Machine-learning estimates, not calculations

Calculations on the C_{O}–Ga_{Zn} complex in ZnO with surrogate HSE06 yield a pairing energy (neutral pair from neutral constituents, > 0 is attractive) of 1.5 eV. With estimated HSE06, we obtain for the Hf_{Al}–K_{Al} complex in α-Al2O3 a pairing energy (Hf_{Al}^+ + K_{Al}^+ -> (Hf_{Al}-K_{Al})^2+, > 0 is attractive) of 0.28 eV. Calculations on the Sc_{In}–W_{In} complex in InGaZnO4 (P2/m, No. 10) (an ordered alloy) with estimated HSE06 yield a pairing energy (Sc_{In}^0 + W_{In}^2+ -> (Sc_{In}-W_{In})^2+, > 0 is attractive) of 0.13 eV. With estimated HSE06, we obtain for the B_{W}–Nb_{W} complex in 2H-WS2 (P6_3/mmc, No. 194) a pairing energy (E_F at the VBM, > 0 is attractive) of 0.31 eV.